tetragonal RaAl₂Te₄ in I422, tetragonal by ML-r2SCAN+rVV10 -> electron mass (in the ab plane) 0.35 m_e
hexagonal strontium dihydride (SrH₂) in P6₃/mmc, hexagonal by ML-r2SCAN -> electron mass (in the ab plane) 0.56 m_e